- Ti2ZnAl in P4/mmm: ML-DFT (r2SCAN) ω_p 4.07 eV
- Ni₈Co₄Fe in C2/m: ML-DFT (r2SCAN) ω_p 5.93 eV
- GaZnAg₄ in Pmm2: ML-DFT (r2SCAN) ω_p 7.33 eV
- SiZrAu2Ga2 in P-6m2: ML-DFT (r2SCAN) ω_p 3.28 eV
- DyCu2Al2 in I4/mmm: ML-DFT (r2SCAN) r2SCAN plasma frequency 6.19 eV
- Ga₄Rh₁₇Se₄ in I4/m: ML-DFT (r2SCAN) ω_p 2.40 eV
- ZnMo₄V₅ in P4/mmm: ML-DFT (r2SCAN) ω_p 4.51 eV
- PtPdScYBa in P2₁/c: ML-DFT (r2SCAN) ω_p 2.12 eV
- GaIr₅B in P4/mmm: ML-DFT (r2SCAN) ω_p 4.93 eV
- AuPb₃BiSn in I4̄m2: ML-DFT (r2SCAN) ω_p 4.81 eV
- Al₄FeLa₂Ge₂ in I4/mmm: ML-DFT (r2SCAN) ω_p 1.91 eV
- Co3Cu2Ga8 in Cmmm: ML-DFT (r2SCAN) ω_p 4.66 eV
- IrNiFeTi in Pmmm: ML-DFT (r2SCAN) ω_p 4.47 eV
- Pt₆Mo₃Ga₄Nb₂Nd₂ in P6/mmm: ML-DFT (r2SCAN) ω_p 2.94 eV
- RaCrNb2O6 in Fm-3m: ML-r²SCAN, from the Fermi surface mean plasma energy ħω_p 2.59 eV
- Pd₆MnCa in P4/mmm: ML-DFT (r2SCAN) ω_p 4.13 eV
- Sn₄CuPt₃Ca₂ in P4̄m2: ML-DFT (r2SCAN) ω_p 5.03 eV
- CaNi2Ge2 in I4/mmm: ML-r²SCAN, from the Fermi surface mean plasma energy ħω_p 5.21 eV
- Th₂Si₇OsRu₄W in I4/mmm: ML-DFT (r2SCAN) ω_p 3.35 eV
- Sr2FeReO6 in I4/m: ML-DFT (r2SCAN) ω_p 1.96 eV
- TiRhZn in C2/m: ML-DFT (r2SCAN) ω_p 3.41 eV
- Pt₇Li in Fm3̄m: ML-DFT (r2SCAN) ω_p 6.89 eV
- Au₂Ti₆CO in Pmmn: ML-DFT (r2SCAN) ω_p 2.08 eV
- Sr2Pt3AgMn4 in Cc: ML-DFT (r2SCAN) ω_p 2.16 eV
- Bi₂InRh₃ in P6/mmm: ML-r²SCAN+rVV10 ω_p 4.45 eV
- La6BiAs2Ti3 in C2/m: ML-r²SCAN+rVV10 ω_p 1.44 eV
- AgGa₂Ta₅ in I4/mcm: ML-DFT (r2SCAN) ω_p 2.94 eV
- Ca2PtZn2 in Immm: ML-DFT (r2SCAN) ω_p 4.88 eV
- Rh7ZnAs2 in I4/mmm: ML-DFT (r2SCAN) ω_p 3.86 eV
- AlMgLu in Amm2: ML-DFT (r2SCAN) ω_p 3.40 eV
- CoAu in Pm3̄m: ML-r²SCAN, from the Fermi surface mean plasma energy ħω_p 6.49 eV
- GeCuP₂ in Pmc2₁: ML-DFT (r2SCAN) ω_p 3.76 eV